Estimates, from a fitted model

# ML-estimated forbidden gap [eV]; ML-estimated atomic volume [Å^3]; ML-estimated shear modulus [gigapascals]
La3Nd3H4O11 | 4.8 12.92 43.0
AgGa0.44Al0.56Se2 | 2.2 24.1 17.5
NdOI | 4.5 25.3 23.1
Ca3P2 | 1.7 27.0 25.8
CaSrGeO4 [Ama2] | 5.2 14.74 45.1
WReCsO6 | 1.3 15.39 53
AlMn2Ho2P3O6 | 1.6 13.85 58
KV(CuS2)2 | 1.5 22.0 15.2